Surrogate-model predictions

compound  method  remark  work of separation [J/m²]
Hf(0001)/Nb₃B₂(111) junction  ML-estimated r²SCAN+rVV10  -  4.66
4H SiC(0001)B/NaRhO₂(0001) junction  ML-estimated r²SCAN+rVV10  -  1.85
TiGa₃(001)/WS₂(0001) junction  ML-estimated r²SCAN+rVV10  this method failed a lab check: work of separation  0.88
Fm-3m Ir2P(100) on Fm-3m LaTe(100)  ML-estimated r²SCAN+rVV10  -  3
Cmcm TiSi2(001) on I-42d AgGaSe2(110)  ML-estimated r²SCAN+rVV10  this method failed a lab check: work of separation  1.11
RbTmO₂(0001)/CuInSe₂(103) junction  ML-estimated r²SCAN+rVV10  -  0.44
TiSi(001)/BaZnOS(110) junction  ML-estimated r²SCAN+rVV10  this method failed a lab check: work of separation  2.26
P63/mcm Y5Si3(10-10) on Cmcm AgCuS(110)  ML-estimated r²SCAN+rVV10  this method failed a lab check: work of separation  2.95
BaBiO₃(111)/Cu₂CdSiTe₄(110) junction  ML-estimated r²SCAN+rVV10  -  0.8
Cmce CoGe2(111) on Pnnm CuSe2(001)  ML-estimated r²SCAN+rVV10  -  1.43
Pm-3m Ti3AlN(100) on Fm-3m SrF2(111)  ML-estimated r²SCAN+rVV10  this method failed a lab check: work of separation  0.64
Ac(100)/YSF(10-10) junction  ML-estimated r²SCAN+rVV10  this method failed a lab check: work of separation  1.07
P63/mmc Re(0001) on Pmn21 WTe2(001)  ML-estimated r²SCAN+rVV10  -  1.42
Ti₃InN(111)/K₃Bi(0001) junction  ML-estimated r²SCAN+rVV10  this method failed a lab check: work of separation  0.86
Pm-3m LuPd(110) on P-3m1 SrZn2P2(10-11)  ML-estimated r²SCAN+rVV10  this method failed a lab check: work of separation  1.33
Pt₃Si(11-1)/Ca₂SnO₄(010) junction  ML-estimated r²SCAN+rVV10  this method failed a lab check: work of separation  2.11
Fm-3m LaSb(100) on Fm-3m Cs2ZrCl6(100)  ML-estimated r²SCAN+rVV10  this method failed a lab check: work of separation  0.15
Fm-3m Pt(100) on R-3m KLaO2(0001)  ML-estimated r²SCAN+rVV10  this method failed a lab check: work of separation  0.69
K₂MgH₄(001)/NaMgAs(001) junction  ML-estimated r²SCAN+rVV10  -  0.31
NaScO₂(10-14)/KCl(100) junction  ML-estimated r²SCAN+rVV10  -  0.36
trigonal SiO₂(10-11)/ε-GaSe(0001) junction  ML-estimated r²SCAN+rVV10  -  0.32
SrAg₅(10-10)/MgPd(100) junction  ML-estimated r²SCAN+rVV10  -  2.37
I4/mcm Ta2Ni(110) on Fm-3m PaAs(100)  ML-estimated r²SCAN+rVV10  -  3.68
Ru(0001)/RuAl(100) junction  ML-estimated r²SCAN+rVV10  -  5.24
Pm-3m LaCd(100) on P41212 MgAs4(101)  ML-estimated r²SCAN+rVV10  this method failed a lab check: work of separation  2.72
Fm-3m Ir2P(100) on Fm-3m InTe(100)  ML-estimated r²SCAN+rVV10  -  2.47
AuSn₄(001)/K(110) junction  ML-estimated r²SCAN+rVV10  -  1.05
PrHg(111)/PbF₂(111) junction  ML-estimated r²SCAN+rVV10  this method failed a lab check: work of separation  1.85
Be(0001) on Al-ended AlB2(0001) (aluminium diboride structure)  ML-estimated r²SCAN+rVV10  this method has passed no lab check, and failed one on pairs that react  2.42
ThN(100)/RbCl(100) junction  ML-estimated r²SCAN+rVV10  this method failed a lab check: work of separation  0.34
La₂Pd₂O₅(110)/AlP(110) junction  ML-estimated r²SCAN+rVV10  -  1.26
α-W(110)/AlAs(100) junction  ML-estimated r²SCAN+rVV10  this method failed a lab check: work of separation  3.26